crystal; method; remark; result
Zn0.1875Cd0.8125Se/In0.5625Ga0.4375As on Si0.5Ge0.5(001); ML-HSE06 + spin-orbit coupling; this method failed a lab check; conduction band offset ΔEc (positive if lower in Zn0.1875Cd0.8125Se) 0.09 eV
junction between InxGa1−xAs (x = 0.75) and In0.5625Al0.4375As0.125Sb0.875 on a (001) InAs substrate; ML-HSE06 + spin-orbit coupling; this method failed a lab check; conduction band offset ΔEc (positive if lower in In0.75Ga0.25As) 1.12 eV